Calculated results with some random noise added

[approximate HSE06] α-quartz GeO2 (P3121), interstitial H next to interstitial H: association energy (energy released on pairing) for (H(i)–H(i))^{2+} from H(i)^{+} + H(i)^{+} = -0.5 eV
[approximate HSE06] cubic In2O3, N(O)-Zn(In) associate: association energy (energy released on pairing) for (N(O)–Zn(In))^{3+} from N(O)^{4+} + Zn(In)^{-} = 1.99 eV
[approximate HSE06] fluorite CaF2, O(F)-V(Ca) associate (remark: O_F–v_Ca(-3) may not be converged; O_F–v_Ca can rearrange into a lower defect): trap level E_t − E_v (2-/3-) = 6.86 eV
[approximate HSE06] AlAs, Be(Al)-V(As) associate: acceptor ionization energy (0/-) = 2.07 eV
[approximate HSE06] BN (F-43m, no. 216), interstitial copper (Cu(i)) diffusion, zinc-blende, charge state +1: three-dimensional migration energy = 0.72 eV
[approximate HSE06] monoclinic HfO2, La(Hf)-Y(Hf) associate (remark: the host may rearrange around La_Hf–Y_Hf(0)): association energy (energy released on pairing) for (La(Hf)–Y(Hf))^{0} from La(Hf)^{0} + Y(Hf)^{0} = 0.98 eV
[approximate HSE06] cassiterite (SnO2), C(O) center: trap level E_t − E_v (2+/-) = 2.52 eV
[approximate r2SCAN] Sc2O3 (Ia-3), Ag migration by the interstitial mechanism, bixbyite, charge +1: three-dimensional migration energy = 1.37 eV
[approximate HSE06] wurtzite GaN (P63mc), Mn on Ga's site next to Sn on Ga's site: association energy (energy released on pairing) for neutral defects = 1.78 eV
[approximate r2SCAN] HfSiO4 (I41/amd, no. 141), interstitial tantalum (Ta(i)) diffusion, zircon-type, charge state +2, unpaired electrons: 1: ΔE_m ([0 0 1] direction) = 0.06 eV
[approximate HSE06] α-quartz SiO2, B(Si)-V(O) associate: acceptor ionization energy (0/-) = 5.19 eV
[approximate HSE06] CdTe, As(Te)-As(Te) associate (remark: a lower state of As_Te–As_Te(-1) may be missing): trap level E_t − E_v (-/2-) = 0.34 eV
[approximate HSE06] β-Si3N4, H(i)-H(i) associate: association energy (energy released on pairing) for E_F at the VBM = -0.78 eV
[approximate HSE06] MgO, Ti(Mg)-V(O) associate: association energy (energy released on pairing) for (Ti(Mg)–V(O))^{+} from Ti(Mg)^{+} + V(O)^{0} = 0.36 eV
[approximate HSE06] Y2O3 (Ia-3, no. 206), interstitial vanadium diffusion, bixbyite, charge state +2, unpaired electrons: 3: three-dimensional migration energy = 2.94 eV
[approximate HSE06] sinoite (Si2N2O), N(O)-H(i) associate: association energy (energy released on pairing) for (N(O)–H(i))^{+} from N(O)^{0} + H(i)^{+} = 1.04 eV
[approximate r2SCAN] Ge, interstitial tungsten (W(i)) diffusion, charge state 0 (remark: At the highest saddle the closed shell isn't the lowest electronic state; If the spin changes on the way, to 2 unpaired electrons, the barrier in r2SCAN in the smaller cell could be as low as 0.76 eV; If the spin changes on the way, to 4 unpaired electrons, the barrier in r2SCAN in the smaller cell could be as low as 0.84 eV): three-dimensional migration energy = 1.01 eV
[approximate HSE06] 4H-SiC (P63mc, no. 186), S(C)-Si(C) associate: trap depth E_c − E_t (2+/+) = 0.01 eV
[approximate HSE06] beta-Ga2O3 (C2/m), Ge on Ga's site next to Sn on Ga's site: association energy (energy released on pairing) for Fermi level at the host's own trapped hole's level = -0.38 eV
[approximate HSE06] wurtzite AlN (P63mc), B on Al's site next to Li on Al's site: trap level E_t − E_v (-/2-) = 1.98 eV
[approximate HSE06] ZrSiO4 (I41/amd, no. 141), interstitial copper (Cu(i)) diffusion, zircon-type, charge state +1: ΔE_m ([0 0 1] direction) = 0.48 eV
[approximate HSE06] 2H-MoS2, O(S)-Re(Mo) associate (remark: the donor level of Re_Mo is probably too deep): association energy (energy released on pairing) for neutral defects = -0.24 eV
[approximate HSE06] diamond cubic Si (Fd-3m), Sn on Si's site next to interstitial Na: association energy (energy released on pairing) for E_F at midgap = 0.36 eV
[approximate HSE06] ordered Hf0.5Zr0.5O2 (Pc, no. 7), Sr(Hf)-H(i) associate, ordered alloy phase: association energy (energy released on pairing) for E_F at midgap = 0.36 eV
[approximate HSE06] theta-Al2O3, Mg(Al)-Mg(Al) associate: trap level E_t − E_v (-/2-) = 0.78 eV
[approximate HSE06] cubic diamond (C), As(C)-Mg(C) associate: trap level E_t − E_v (+/0) = 2.37 eV
[approximate HSE06] WS2 (P63/mmc, no. 194), interstitial hydrogen (H(i)) diffusion, bulk 2H, charge state -1 (remark: r2SCAN's barrier changed by -0.10 eV from the smaller supercell to the larger, so it may not be converged in the cell's size): migration barrier within the (0 0 1) plane = 0.71 eV
[approximate HSE06] InGaZnO4 (P2/m), Sn on Ga's site next to interstitial F, an ordered alloy: trap level E_t − E_v (+/0) = 0.47 eV
[approximate HSE06] GaAs, Mg(Ga)-O(As) associate: association energy (energy released on pairing) for (Mg(Ga)–O(As))^{-} from Mg(Ga)^{-} + O(As)^{0} = 1.01 eV
[approximate HSE06] hexagonal La2O3 (P-3m1, no. 164), Ge(La) center: trap level E_t − E_v (+/-) = 3.58 eV